Estimates, from a fitted model

ML-estimated lattice thermal conductivity [W/(m K)]
SiBiS$_3$ = 1.80
ZrTeO = 5.7
Ag0.0095Cu0.0005Bi2Se3 = 1.00
Ca$_3$BiH$_2$ = 2.62
ErGeTe$_3$ = 1.38
Zn2Cr = 4.95
Ba2YbSb2 = 1.13
KSmSb$_2$S$_6$ = 0.85